Surrogate-model predictions for materials that may not exist (not calculations).

ML-r²SCAN+rVV10 run on a-Al₀.₈₃Hf₀.₁Sc₀.₀₇O₁.₅₅ (remark: a learned potential made the glass) finished: Young's modulus E = 157 GPa
ML-r2SCAN meta-GGA run on a-C-Si-H (30 at.% Si and 26 at.% H, balance C, 2.333 g/cm3) (remark: a learned potential made the glass) finished: low-frequency dielectric constant = 8.1
ML-r2SCAN meta-GGA run on Nd₄O₄Te₃ (space group Amm2, no. 38) (remark: without LO-TO splitting) finished: highest optical phonon frequency at Γ = 471 1/cm
ML-r2SCAN meta-GGA run on Zn₃CuV (space group Cmcm, no. 63) finished: ω_p = 2.97 eV